Estimates for ideal, clean interfaces

YB6 (111) on top of MoC (11-20); ML-estimated r²SCAN+rVV10; work of separation W_sep: 3.4 J/m2
SrP (10-10) on top of LiAlGe (110); ML-estimated r²SCAN+rVV10; work of separation W_sep: 1.2 J/m2
Immm V3B4(001) on I4/mcm SrS2(001); ML-estimated r²SCAN+rVV10 (remark: this method failed a lab check: work of separation); work of separation W_sep: 2.9 J/m2
P6222 TaGe2(0001) on Pm-3m ThTe(111); ML-estimated r²SCAN+rVV10; work of separation W_sep: 2.5 J/m2
PbSe (111) on top of Cd2GeAs4 (100); ML-estimated r²SCAN+rVV10; work of separation W_sep: 0.5 J/m2
Pm-3m CoGa(110) on Pnma BaH2(100); ML-estimated r²SCAN+rVV10 (remark: this method failed a lab check: work of separation); work of separation W_sep: 1.5 J/m2
Dy (0001) on top of HfN (100); ML-estimated r²SCAN+rVV10; work of separation W_sep: 2.5 J/m2
In (101) on top of Sr3SiO (010); ML-estimated r²SCAN+rVV10 (remark: this method failed a lab check: work of separation); work of separation W_sep: 1.2 J/m2
ScPt3 (111) on top of ZnGeO3 (0001); ML-estimated r²SCAN+rVV10 (remark: this method failed a lab check: work of separation); work of separation W_sep: 1.6 J/m2
Pm-3m NbIr3(100) on Pm-3m PbTiO3(100); ML-estimated r²SCAN+rVV10 (remark: this method failed a lab check: work of separation); work of separation W_sep: 3.4 J/m2
Pnma Sr3SiO(010) on Fd-3m Gd2Ti2O7(100); ML-estimated r²SCAN+rVV10; work of separation W_sep: 2 J/m2
TbZn (100) on top of Ta2N (11-2-1); ML-estimated r²SCAN+rVV10; work of separation W_sep: 3.3 J/m2
SrMg (111) on top of TaN (10-11) [P-6m2]; ML-estimated r²SCAN+rVV10; work of separation W_sep: 2.2 J/m2
hexagonal NbN (10-10) on top of MoN (10-10); ML-estimated r²SCAN+rVV10; work of separation W_sep: 3.1 J/m2
Pm-3m FeCo(110) on Pnma NiSi(001); ML-estimated r²SCAN+rVV10; work of separation W_sep: 3.8 J/m2
LaGa2 (10-11) on top of WN (10-10); ML-estimated r²SCAN+rVV10; work of separation W_sep: 1.8 J/m2
Lu (10-11) on top of MgAg (111); ML-estimated r²SCAN+rVV10; work of separation W_sep: 2.5 J/m2
CsPbCl3 (100) on top of BaO (100); ML-estimated r²SCAN+rVV10; work of separation W_sep: 0.7 J/m2
FePd (101) on top of NbSi2 (0001); ML-estimated r²SCAN+rVV10; work of separation W_sep: 3.8 J/m2
AlTi4N3 (0001) on top of Rh (111); ML-estimated r²SCAN+rVV10; work of separation W_sep: 6.2 J/m2
MoP2 (111) on top of Gd2BiO2 (001); ML-estimated r²SCAN+rVV10; work of separation W_sep: 2.6 J/m2
Fd-3m YPt2(100) on P63/mmc Ta3AlC2(0001); ML-estimated r²SCAN+rVV10; work of separation W_sep: 4.2 J/m2
Nb (111) on top of Rb2Se3 (110); ML-estimated r²SCAN+rVV10 (remark: this method failed a lab check: work of separation); work of separation W_sep: 2.9 J/m2
RuO2 (100) on top of HfRu (100); ML-estimated r²SCAN+rVV10; work of separation W_sep: 5.3 J/m2
P6/mmm YSi2(10-10) on C2/c Ba2ZnO3(001); ML-estimated r²SCAN+rVV10 (remark: this method failed a lab check: work of separation); work of separation W_sep: 1.3 J/m2
Sr (001) in contact with IrO2 (101); ML-estimated r²SCAN+rVV10 (remark: this method has passed no lab check, and failed one on pairs that react); work of separation W_sep: 2.9 J/m2
Bi2O2S (021) on top of rhombohedral InSe (0001); ML-estimated r²SCAN+rVV10; work of separation W_sep: 0.3 J/m2
Cu3Sn (001) on top of CaZrO3 (010); ML-estimated r²SCAN+rVV10 (remark: this method failed a lab check: work of separation); work of separation W_sep: 0.8 J/m2
Co2MnGe (100) on top of CuAl2 (101); ML-estimated r²SCAN+rVV10; work of separation W_sep: 4.1 J/m2
I4/mmm TiAl3(001) on P63/mmc Re(10-10); ML-estimated r²SCAN+rVV10; work of separation W_sep: 4.8 J/m2
CoGe2 (110) on top of Te (10-10); ML-estimated r²SCAN+rVV10 (remark: this method failed a lab check: work of separation); work of separation W_sep: 1.6 J/m2
Pt (111) in contact with C49-type TiSi2 (111); ML-estimated r²SCAN+rVV10 (remark: this method has passed no lab check, and failed one on pairs that react); work of separation W_sep: 4.2 J/m2